Surrogate-model predictions

According to ML-HSE06, Re occupying one Ge site adjacent to S occupying one Ge site in zinc-blende SiGe (an ordered alloy) has a pair binding energy (Re_Ge(0) + S_Ge(0) → Re_Ge–S_Ge(0)) of 0.66 eV.
At the estimated HSE06 level, a nearest-neighbor pair of a Ga_Si substitution and F in place of one O atom in HfSiO4 [I41/amd] (remark: shallow levels aren't counted) shows a 0/-2 ionization level above the VBM of 5.86 eV.
According to ML-predicted HSE06, Be at a site normally held by Ga with Hf at a site normally held by Ga as its nearest neighbour in alpha-GaN has a binding energy (positive if they attract) (between neutral defects) of 3.38 eV.
At the surrogate HSE06 level, Cd on Al's site next to N on O's site in theta-Al2O3 shows a binding energy of the neutral pair of 1.33 eV.
According to estimated HSE06, the nearest-neighbour pair of interstitial Co and Sn substituting for Ga in zinc-blende GaAs has a binding energy (Fermi level at mid-gap) of -0.41 eV.
According to ML-estimated HSE06, the +3 state of the I_S–V_S complex in ZnS (zinc-blende) has a migration energy of 1.87 eV.
At the ML-HSE06 level, the 1NN complex of Co at an interstitial site with Be substituting for Si in 4H-SiC shows a binding energy for E_F pinned at the valence band's top of 2.27 eV.
At the ML-HSE06 level, S occupying one O site in the first coordination shell of the O monovacancy in A-La2O3 shows a pair binding energy (S_O(0) + v_O(+2) → S_O–v_O(+2)) of 0.69 eV.
According to ML-HSE06, tungsten replacing a gallium atom next to an iron atom at an interstitial site in InGaZnO4 [P2/m] (an ordered alloy) has a binding energy when E_F lies at the conduction band's bottom of 0.25 eV.
According to estimated HSE06, a complex of Ag replacing a Zr atom and substitutional P on the Zr sublattice in monoclinic ZrO2 [P21/c] has a binding energy of the pair in charge state -1 of 1.2 eV.
At the ML-estimated HSE06 level, a vacant gallium site beside a beryllium atom occupying a gallium site in zinc-blende GaP shows a binding energy (positive if they attract) (between neutral defects) of 0.8 eV.
At the estimated HSE06 level, substitutional Cd on the Zr site as a nearest neighbour of F substituting for O in HfZrO4 [Pc] (an ordered alloy) shows an association energy for Cd_Zr(-2) + F_O(+1) → Cd_Zr–F_O(-1) of 0.77 eV.
According to ML-estimated HSE06, magnesium substituting for indium paired with an extra, interstitial manganese atom in bixbyite In2O3 has a binding energy evaluated at the conduction band's bottom of 0.83 eV.
At the ML-predicted r2SCAN level, Lu_int carrying total charge +3 in HfO2 (monoclinic) shows a diffusion barrier of 2.38 eV.
At the surrogate HSE06 level, a Ba atom occupying a Mg site paired with a Nb atom occupying a Mg site in rock-salt MgO shows a binding energy evaluated at the conduction band's bottom of 0.34 eV.
According to ML-predicted HSE06, Si on the C sublattice as a nearest neighbour of the C_i defect in C [Fd-3m] (remark: shallow levels aren't counted) has a transition level above valence band (+1/0) of 1.18 eV.